Surrogate-model predictions for possibly hypothetical materials (not simulated directly)

Calculations on amorphous As36Te53Se11 with ML-r2SCAN+rVV10 (remark: a learned potential made the glass) yield a Young's modulus of 19 GPa.